Predictions of a model fitted to DFT for known or invented materials (not calculations):

[ML-r²SCAN with HSE06's shift] amorphous 37.9Al2O3–33.1ZrO2–29SiO2 (mol%) (remark: a learned potential made the glass; this method failed a lab check): predicted Eg (Tauc) = 5.61 eV
[ML-r²SCAN with HSE06's shift] amorphous Fe75Ta25 oxynitride with 50% N (remark: a learned potential made the glass; this method failed a lab check): predicted Eg (Tauc) = 2.98 eV
[ML-r²SCAN with HSE06's shift] amorphous In4Se57S39 (remark: a learned potential made the glass; this method failed a lab check): predicted Eg (Tauc) = 1.63 eV
[ML-r²SCAN with HSE06's shift] amorphous Ge45Sb25S30 (remark: a learned potential made the glass; this method failed a lab check): predicted Eg (Tauc) = 0.40 eV
[ML-r²SCAN with HSE06's shift] amorphous 58.9ZrO2–35.8TiO2–5.3Bi2O3 (mol%) (remark: a learned potential made the glass; this method failed a lab check): predicted Eg (Tauc) = 4.12 eV
[ML-r²SCAN with HSE06's shift] amorphous In31Sb2Te42S25 (remark: a learned potential made the glass; this method failed a lab check): predicted Eg (Tauc) = 0.92 eV
[ML-r²SCAN with HSE06's shift] amorphous 81.1La2O3–7.5Al2O3–5.7ZrO2–5.7HfO2 (mol%) (remark: a learned potential made the glass; this method failed a lab check): predicted Eg (Tauc) = 5.03 eV
[ML-r²SCAN with HSE06's shift] amorphous Al42P40B18 oxide (remark: a learned potential made the glass; this method failed a lab check): predicted Eg (Tauc) = 7.26 eV
[ML-r²SCAN with HSE06's shift] amorphous Si20Sb80 (remark: a learned potential made the glass; this method failed a lab check): predicted Eg (Tauc) = 0.40 eV
[ML-r²SCAN with HSE06's shift] amorphous Hf49Si23La22Al6 oxide (remark: a learned potential made the glass; this method failed a lab check): predicted Eg (Tauc) = 5.81 eV
[ML-r²SCAN with HSE06's shift] amorphous Sc0.49Al0.38Si0.13O0.63N0.63 (remark: a learned potential made the glass; this method failed a lab check): predicted Eg (Tauc) = 3.94 eV
[ML-r²SCAN with HSE06's shift] amorphous 48.8SnO2–19In2O3–25MgO–7.1WO3 (mol%) (remark: a learned potential made the glass; this method failed a lab check): predicted Eg (Tauc) = 2.90 eV
[ML-r²SCAN with HSE06's shift] amorphous Sb26Ge5Se69 (remark: a learned potential made the glass; this method failed a lab check): predicted Eg (Tauc) = 1.33 eV
[ML-r²SCAN with HSE06's shift] amorphous Hf91Nb9 oxide (remark: a learned potential made the glass; this method failed a lab check): predicted Eg (Tauc) = 4.54 eV
[ML-r²SCAN with HSE06's shift] amorphous Si42Zr30Hf28 oxide (remark: a learned potential made the glass; this method failed a lab check): predicted Eg (Tauc) = 5.60 eV
[ML-r²SCAN with HSE06's shift] amorphous Ge39P7Te54 (remark: a learned potential made the glass; this method failed a lab check): predicted Eg (Tauc) = 0.37 eV
[ML-r²SCAN with HSE06's shift] amorphous Ta59Si28Al13 oxide (remark: a learned potential made the glass; this method failed a lab check): predicted Eg (Tauc) = 4.92 eV
[ML-r²SCAN with HSE06's shift] amorphous Ni54P39Hf7 oxide (remark: a learned potential made the glass; this method failed a lab check): predicted Eg (Tauc) = 5.14 eV
[ML-r²SCAN with HSE06's shift] amorphous Sn42Ge24P19B15 oxide (remark: a learned potential made the glass; this method failed a lab check): predicted Eg (Tauc) = 3.62 eV
[ML-r²SCAN with HSE06's shift] amorphous Al86Fe9Ge5 oxide (remark: a learned potential made the glass; this method failed a lab check): predicted Eg (Tauc) = 4.51 eV
[ML-r²SCAN with HSE06's shift] amorphous Ag18Ge22Te60 (remark: a learned potential made the glass; this method failed a lab check): predicted Eg (Tauc) = 0.33 eV
[ML-r²SCAN with HSE06's shift] amorphous Al0.71La0.29O1.091N0.273 (remark: a learned potential made the glass; this method failed a lab check): predicted Eg (Tauc) = 4.57 eV
[ML-r²SCAN with HSE06's shift] amorphous Cu57Al43 oxynitride with 28% N (remark: a learned potential made the glass; this method failed a lab check): predicted Eg (Tauc) = 3.29 eV
[ML-r²SCAN with HSE06's shift] amorphous As26Ge13Sn14Se47 (remark: a learned potential made the glass; this method failed a lab check): predicted Eg (Tauc) = 1.03 eV
[ML-r²SCAN with HSE06's shift] amorphous 51.6SiO2–25.8Ta2O5–22.6ZrO2 (mol%) (remark: a learned potential made the glass; this method failed a lab check): predicted Eg (Tauc) = 5.08 eV
[ML-r²SCAN with HSE06's shift] amorphous Si0.66Zr0.34O0.211N1.193 (remark: a learned potential made the glass; this method failed a lab check): predicted Eg (Tauc) = 3.36 eV
[ML-r²SCAN with HSE06's shift] amorphous 90.1TeO2–9.9Nb2O5 (mol%) (remark: a learned potential made the glass; this method failed a lab check): predicted Eg (Tauc) = 3.54 eV
[ML-r²SCAN with HSE06's shift] amorphous B61Al25Si14 oxide (remark: a learned potential made the glass; this method failed a lab check): predicted Eg (Tauc) = 7.29 eV
[ML-r²SCAN with HSE06's shift] amorphous Sb52Se22Te26 (remark: a learned potential made the glass; this method failed a lab check): predicted Eg (Tauc) = 0.58 eV
[ML-r²SCAN with HSE06's shift] amorphous Hf0.62Ge0.18Al0.14Si0.06O1.526N0.269 (remark: a learned potential made the glass; this method failed a lab check): predicted Eg (Tauc) = 4.36 eV
[ML-r²SCAN with HSE06's shift] amorphous 49.5PbO–24.7HfO2–22.7ZrO2–3.1Nb2O5 (mol%) (remark: a learned potential made the glass; this method failed a lab check): predicted Eg (Tauc) = 3.24 eV
[ML-r²SCAN with HSE06's shift] amorphous Si0.69Sr0.17B0.14O0.755N0.67 (remark: a learned potential made the glass; this method failed a lab check): predicted Eg (Tauc) = 5.04 eV